ML-r2SCAN gives Ca9Ce4In3Pt16 (space group P-42m) a bare plasma frequency ωpl of 2.5 eV. ML-r²SCAN+rVV10 predicts that La2V5Sb3 (space group Amm2) has a bare plasma frequency ωpl of 1.5 eV. ML-r2SCAN predicts that Y3Pd5As (space group Imma) has a bare plasma frequency ωpl of 2.6 eV. ML-r2SCAN gives Rh2PtZn (space group I-4m2) a bare plasma frequency ωpl of 3.6 eV. ML-r2SCAN gives Mg8Ga6Sn16Ru3 (space group Pm) a bare plasma frequency ωpl of 2.9 eV. ML-r2SCAN gives LaAuIn2 (space group I4/mmm) a bare plasma frequency ωpl of 4.5 eV. ML-r2SCAN predicts that Zr3VFe8 (space group Cm) has a bare plasma frequency ωpl of 2.8 eV. ML-r2SCAN gives Sc2RuCu (space group P4/mmm) a bare plasma frequency ωpl of 5.2 eV. ML-r2SCAN predicts that Ca5Zn6Ga3Hg4Pd2 (space group Cmm2) has a bare plasma frequency ωpl of 3.9 eV. ML-r2SCAN predicts that HfThN (space group P3m1) has a bare plasma frequency ωpl of 4.0 eV. ML-r2SCAN gives V3CrNi8Rh (space group P-42m) a bare plasma frequency ωpl of 2.6 eV. ML-r2SCAN gives Ca3Zn3In (space group C2/m) a bare plasma frequency ωpl of 3.5 eV. ML-r2SCAN gives Hf3Sc2GaAgMo6Pt4 (space group R-3m) a bare plasma frequency ωpl of 2.8 eV. ML-r2SCAN predicts that CaAuZn (space group Pnma) has a bare plasma frequency ωpl of 4.7 eV. ML-r2SCAN predicts that BaCu2Sn3 (space group Cmcm) has a bare plasma frequency ωpl of 3.2 eV. ML-r2SCAN gives La6MgFe2 (space group Immm) a bare plasma frequency ωpl of 1.8 eV. ML-r2SCAN gives ThCu4In (space group F-43m) a bare plasma frequency ωpl of 1.2 eV. ML-r2SCAN predicts that Zr2LaAu4Sn3 (space group P-4m2) has a bare plasma frequency ωpl of 2.4 eV. ML-r2SCAN gives Au5VIr6 (space group Immm) a bare plasma frequency ωpl of 4.3 eV. ML-r2SCAN gives Sr5Ni4Zn (space group C2/m) a bare plasma frequency ωpl of 2.5 eV. ML-r2SCAN predicts that Mg3Fe10Si4Pd6Rh2 (space group Fddd) has a bare plasma frequency ωpl of 3.2 eV. ML-r2SCAN gives LaCuAl (space group Pnma) a bare plasma frequency ωpl of 2.8 eV. ML-r²SCAN+rVV10 predicts that Ba4HfNiP6 (space group P6_3) has a bare plasma frequency ωpl of 1.6 eV. ML-r2SCAN gives Sr12In3Ga9Bi4 (space group P4mm) a bare plasma frequency ωpl of 1.7 eV.